La2Ir5Zn5 (Cmmm)
functional: ML-r2SCAN
plasma frequency: 3.4 eV

SrPd₆Zn₂ (P4/mmm)
functional: ML-r2SCAN
plasma frequency: 4.1 eV

Y3Sc7Ni4 (C2/m)
functional: ML-r2SCAN
plasma frequency: 1.8 eV

La₃Ta₉SiRh₁₈S₂ (R-3m)
functional: ML-r2SCAN
plasma frequency: 2.4 eV

CaPd₄P₂ (Pnma)
functional: ML-r2SCAN
plasma frequency: 2.8 eV

Hf₂MoTe₂ (I4/mmm)
functional: ML-r2SCAN
plasma frequency: 3.2 eV

Gd2NbB6 (Pbam)
functional: ML-r2SCAN
plasma frequency: 2.8 eV

Fe2CoRuSb8 (P2/m)
functional: ML-r2SCAN
plasma frequency: 1.6 eV

Ca4Mg13Ti9Al33 (I-43m)
functional: ML-r2SCAN
plasma frequency: 2.0 eV

LaMnO₃ (C2/c)
functional: ML-r2SCAN+U
plasma frequency: 1.9 eV

LaYScTe₃ (P2₁/m)
functional: ML-r2SCAN+rVV10
plasma frequency: 1.8 eV

Ti₆In₂S (P-62m)
functional: ML-r2SCAN
plasma frequency: 2.0 eV

ZrCo₇Ga₁₆ (I4/mmm)
functional: ML-r2SCAN
plasma frequency: 3.3 eV

Mg₄TiNi₃Rh (Pmmm)
functional: ML-r2SCAN
plasma frequency: 3.5 eV

Zr2AgCd (P4/mmm)
functional: ML-r2SCAN
plasma frequency: 4.6 eV

Ca3AcOs2Ru6 (Fd-3m)
functional: ML-r2SCAN, from the Fermi surface
mean plasma frequency: 3.6 eV

HfAg3Pd4Se4 (Pca21)
functional: ML-r2SCAN
plasma frequency: 2.0 eV

Hf₂GaN (P6₃/mmc)
functional: ML-r2SCAN
plasma energy in r2SCAN: 4.4 eV

ScAu₈ (P2)
functional: ML-r2SCAN
plasma frequency: 4.8 eV

Nb₄NiP (P4/mcc)
functional: ML-r2SCAN+rVV10, from the Fermi surface
mean plasma frequency: 2.9 eV

VCu₄Ga (Cm)
functional: ML-r2SCAN
plasma frequency: 3.2 eV

La₂RhPdIn₆ (Immm)
functional: ML-r2SCAN
plasma frequency: 3.2 eV

ZrLiP (Pnma)
functional: ML-r2SCAN
plasma frequency: 2.1 eV

Au₂Se (P4/nmm)
functional: ML-r2SCAN+rVV10
plasma frequency: 2.2 eV

MgPd₂Au₅ (Pbam)
functional: ML-r2SCAN
plasma frequency: 5.6 eV

HfAl₇ (Fm-3m)
functional: ML-r2SCAN
plasma frequency: 6.8 eV

Sc₃Ga₄Al₂ (C2/m)
functional: ML-r2SCAN
plasma frequency: 3.9 eV

Nb₄CoCuC₂ (P-6m2)
functional: ML-r2SCAN
plasma frequency: 2.6 eV

Cu₂Mg₄AuGa₃ (P-4m2)
functional: ML-r2SCAN
plasma frequency: 6.7 eV

N₃Ni₂ (R-3)
functional: ML-r2SCAN+rVV10, from the Fermi surface
mean plasma frequency: 2.5 eV

In₅Pd₂Sb₄ (P2/m)
functional: ML-r2SCAN
plasma frequency: 4.0 eV

La₃CuZn₂ (Cmmm)
functional: ML-r2SCAN
plasma frequency: 3.9 eV